Rough figures, taken from calculations and perturbed at random.

For interstitial H next to interstitial O in HfO2 (Pca21), the approximate HSE06 hybrid DFT (2+/+) level relative to the valence band maximum is about 0.6 eV.
Going by approximate HSE06 hybrid DFT, the complex binding energy (O_As (q = -1) + Si_Ga (q = +1) + 2 e⁻ -> (O_As–Si_Ga) (q = -2), positive means attraction) for O on As's site next to Si on Ga's site in zinc-blende GaAs (F-43m) (remark: O_As–Si_Ga(-2) has rearranged away from the named sites; the host may rearrange around O_As(-1)) should be about 1.33 eV.
For the segregation energy E_seg from the In0.5Al0.5P interior for N in place of P at the interface of In0.5Al0.5P on In0.5Ga0.5P(001) (1.55×10¹⁴ per cm²), the approximate HSE06 hybrid DFT value is about -0.03 eV.
The approximate r2SCAN (VASP, relaxed) value of the change in electron Schottky barrier height for the P-doped a-Ti0.50Si0.50/Si contact (sample 10, dopant on Si site 2 in plane 3, with 4 Si neighbors) is -0.43 eV.
Note on Bi replacing As at the interface between In0.5Al0.5As and the In0.5Ga0.5As(001) substrate (1.44×10¹⁴ per cm²): segregation energy E_seg from the In0.5Ga0.5As interior with approximate HSE06 hybrid DFT is about 0.0 eV.
Using approximate HSE06 hybrid DFT, we find that the metastable (0/−) level's depth below the conduction band minimum for a F_i-F_i pair in 4H-SiC (P63mc) is 0.90 eV.
The predicted dopant segregation energy referenced to the bulk for the B-doped a-Ti0.50Si0.50/Si contact (sample 26, dopant on Si site 1 in plane 4, with 4 Si neighbors), using approximate r2SCAN (VASP, relaxed), is -0.7 eV.
The complex binding energy (EF at midgap, positive means attraction) that approximate HSE06 hybrid DFT assigns to O on F's site next to O on F's site in CaF2 (Fm-3m) is about 0.5 eV.
We report the approximate HSE06 hybrid DFT E_mig for 3D diffusion for C migration by the interstitial mechanism in AlAs (F-43m, zinc-blende, charge -2) as 1.2 eV.
The grain boundary segregation free energy for tantalum containing dissolved cadmium at 550 kelvin, according to approximate r2SCAN meta-GGA, is about -0.5 eV.
Modelling F on O's site next to La on Zr's site in ZrSiO4 (I41/amd) (remark: F_O–La_Zr(-2) has rearranged away from the named sites; the host may rearrange around F_O–La_Zr(-2); the host may rearrange around F_O(-1)) with approximate HSE06 hybrid DFT, one finds that the complex binding energy (F_O (q = -1) + La_Zr (q = -1) -> (F_O–La_Zr) (q = -2), positive means attraction) is -0.02 eV.
If you need the (2+/+) level relative to the valence band maximum for an Al_Mg-V_O pair in B1 MgO, approximate r2SCAN meta-GGA gives 1.99 eV.
